Rough figures, taken from calculations and perturbed at random

formula; system; functional; remark; result
m-HfO2; nearest-neighbour configuration of Mg at a site normally held by Hf and Mg occupying one Hf site; approximate HSE06; the host may rearrange around Mg_Hf–Mg_Hf(-1); (-1/-2) level measured from the valence band maximum 1.3 eV
Hf0.5Zr0.5O2 in hafnia's polar orthorhombic form, with Hf and Zr in alternate (001) planes; Al on Hf's site next to Ga on Hf's site; approximate HSE06; "some electrons of Al_Hf–Ga_Hf(-4) may be the host's own; Al_Hf–Ga_Hf(-4) may not be converged"; location of ε(-2/-4) above the valence band edge 4.82 eV
wurtzite AlN; Mn on Al's site; approximate HSE06; -; 0/-1 charge-state transition energy above the VBM 1.62 eV